Ba2ScFe3O8 [P4/mmm], (111) face, from the bulk band edges by ML-HSE06 => E_vac − E_VBM 4.9 eV